Rough figures, taken from calculations and perturbed at random.

Our approximate DFT-HSE06 estimate of the interface segregation energy E_seg with respect to bulk Ge for Zn in place of Ge or Si at the interface of Ge on Si0.25Ge0.75(001) (1.59×10¹⁴ per cm²) (remark: the alloy is an ordered stand-in) is about 0.04 eV.
Here the E(d = 6.11 Å) − E(nearest pair) for q = +2 (lowest found) for a pair made of substitutional Cl on the Te site and substitutional Cl on the Te site in cubic TeZn (#216) is given by approximate DFT-r2SCAN as about -0.1 eV.
This section concerns substitutional Si on the Al, Ga or In site at the In0.5Al0.5As/In0.5Ga0.5As(001) heterointerface (1.44×10¹⁴ per cm²), whose energy for In-site substitution in the In0.5Al0.5As interior with respect to the main interfacial site in approximate DFT-r2SCAN is 0.22 eV.
For reference, the approximate r2SCAN+rVV10 with HSE06 band edges valence band offset of MoSe2 with respect to MgI2 for a vertical magnesium iodide/molybdenum diselenide heterostructure of monolayers (remark: this method failed a lab check: barrier for holes) is about 0.97 eV.
If you need the Schottky barrier height for holes for the cadmium sulfide (000-1)/V3Rh interface (remark: this method failed its lab check), approximate r2SCAN with HSE06 band edges gives about 2.06 eV.
When interstitial chlorine at the interface of Si0.75Ge0.25 grown on (110)-oriented silicon (0.6×10¹⁴ per cm²) (remark: the alloy is an ordered stand-in) is treated with approximate DFT-r2SCAN, the interface segregation energy E_seg with respect to bulk Si is -0.13 eV.
This section concerns Hf hopping between interstitial positions in 3C-CSi (#216, +4 charge state), whose migration barrier in all three dimensions in approximate DFT-r2SCAN is 2.51 eV.
The entry for a NbRh3(100) [Pm-3m] contact to cadmium sulfide (100) [F-43m] (remark: this method failed a lab check: a barrier's change between two metals on one substrate) records the approximate r2SCAN+rVV10 with HSE06 band edges Schottky barrier height for electrons as 0.4 eV.
What does approximate DFT-r2SCAN give for the upper bound to the energy barrier for migration in three dimensions of Ni hopping between interstitial positions in rhombohedral LiO3Ta (#161, +2 charge state, unpaired electrons: 2)? 2.1 eV.
Going by approximate r2SCAN+rVV10 with HSE06 band edges, the conduction band offset of LaOCl with respect to ZrS3 for a vertical lanthanum oxychloride/zirconium trisulfide heterostructure of monolayers should be 2.4 eV.
The entry for Br hopping between interstitial positions in rhombohedral AlLaO3 (#167, +1 charge state) records the approximate DFT-r2SCAN migration barrier in all three dimensions as 1.7 eV.
Based on approximate DFT-r2SCAN, the dopant energy at the interface relative to that in bulk In0.5Al0.5As for the In0.5Al0.5As/In0.5Ga0.5As(001) heterojunction with an interfacial S_As defect (1.44×10¹⁴ per cm²) is estimated at -0.02 eV.
The approximate DFT-r2SCAN value of the unrelaxed Wad for the interface between largely disordered AgY and amorphous alumina (remark: a learned potential made the glass) is 3.53 J/m2.
